These calculated values have been blurred a little, so none is exact

formula & symmetry & case & method & remark & result \\
\hline
4H-SiC & - & complex of B replacing a Si atom and a Mg_Si substitution & approximate HSE06 & B_Si–Mg_Si can rearrange into a lower defect & binding energy (positive if they attract) (B_Si(-1) + Mg_Si(+1) → B_Si–Mg_Si(0)) 0.68 eV \\
cubic Y2O3 & - & complex of F at an O site and Hf in place of one Y atom & approximate HSE06 & - & binding energy (positive if they attract) (F_O(-1) + Hf_Y(-1) → F_O–Hf_Y(-2)) 0.37 eV \\
HfZrO4 & Pc & Ga substituting for Hf and one Y atom in place of a host Zr atom side by side, an ordered alloy & approximate HSE06 & - & stabilization energy of the pair in Ga_Hf(0) + Y_Zr(0) → Ga_Hf–Y_Zr(0) 1.35 eV \\
bulk 2H-WS2 & - & Cl substituting for S paired with a V_S vacancy & approximate HSE06 & - & transition level for 0/-1 relative to the VBM 1.43 eV \\